Machine-learning estimates, not calculations

[ML-estimated HSE06] ordered Hf0.5Zr0.5O2 (space group Pc), (P_Zr + Be_Zr) complex, long-range-ordered alloy (remark: shallow levels aren't counted): transition level (3-/1-) above Ev = 4.59 eV